Machine-learning estimates, not calculations

Bi(0001) on Co-ended CoSi(111) (FeSi structure) / ML-predicted r2SCAN+rVV10 (remark: this method has passed no lab check, and failed one on pairs that react) / work of separation 0.99 J/m²
Pt3Si(10-1) (C2/m)/SrTiO3(110) (Pm-3m) stack / ML-predicted r2SCAN+rVV10 (remark: this method failed a lab check: work of separation) / work of separation 1.44 J/m²
TbZn(100) (Pm-3m)/InI(010) (Cmcm) stack / ML-predicted r2SCAN+rVV10 (remark: this method failed a lab check: work of separation) / work of separation 1.82 J/m²
Bi4Se3(0001) (R-3m)/V8N(100) (P4_2/mnm) stack / ML-predicted r2SCAN+rVV10 / work of separation 2.94 J/m²
ThNi2(0001) (P6/mmm)/Sc2Te3(001) (Fddd) stack / ML-predicted r2SCAN+rVV10 (remark: this method failed a lab check: work of separation) / work of separation 1.79 J/m²
Ta2C(01-11) (P-3m1)/LiCl(100) (Fm-3m) stack / ML-predicted r2SCAN+rVV10 (remark: this method failed a lab check: work of separation) / work of separation 0.42 J/m²
P63/mmc Co(0001) on F-43m YNiBi(100) / ML-predicted r2SCAN+rVV10 (remark: this method failed a lab check: work of separation) / work of separation 2.27 J/m²
Imm2 Cu2GeTe3(010) on P63/mcm Zr5Al3C(10-11) / ML-predicted r2SCAN+rVV10 / work of separation 2.24 J/m²